Output of a DFT surrogate for real and hypothetical materials (not first-principles results):

Formula; Symmetry; Case; Method; Remark; Result
cubic Nb (niobium metal); Im-3m; tin dissolved at low concentration; ML-DFT (r2SCAN); -; heat of solution from its element -0.80 eV
Hf3Sn; Pm-3n; neutral Hf vacancy, Hf-rich; ML-DFT (r2SCAN); -; defect formation energy 1.56 eV
tetragonal Pt6FeTm(001) slab; P4/mmm; -; ML-DFT (r2SCAN); -; surface energy 2.05 J/m2
cubic PaNa2SbO6; Fm-3m; neutral vacancy on the oxygen sublattice, O-rich conditions; ML-DFT (r2SCAN); -; defect formation energy 4.07 eV
monoclinic TiCa2Se4; C2/m; -; ML-DFT (r2SCAN); -; hole mass 0.63 m_e
interface between amorphous AlNdO3 and ML MoS2; -; -; ML-r2SCAN with hybrid band edges; "a learned potential made the glass; this method failed a lab check; 4f levels left out"; electron barrier 3.30 eV
cubic Rb3SbS3; P213; neutral vacancy on the sulfur sublattice, S-rich conditions; ML-DFT (r2SCAN); -; defect formation energy 2.48 eV
I41/a HfGeO4(001) on Pmna PdP2O6(010); -; -; ML-r2SCAN+rVV10 with HSE06 band edges; -; valence offset (film less substrate) 0.16 eV
PdSn/AlN(0001) metal-semiconductor junction; -; -; ML-r2SCAN with HSE06 band edges; this method failed a lab check; electron barrier 2.56 eV
amorphous SiO2/HfO2 with an oxide layer of 75% Mg and 25% Gd; -; -; ML-DFT (r2SCAN); "a learned potential made the glass; this method failed a lab check; the HfO2 is largely crystalline"; threshold shift -0.375 V
Pm-3m ZrRu(100) on P212121 BeO2H2(101); -; -; ML-r2SCAN+rVV10 with HSE06 band edges; this method failed a lab check; electron barrier 1.84 eV
amorphous As73Al17Ti10 oxynitride with 27% N; -; -; an ML model of a learned potential; -; density 3.91 g/cm³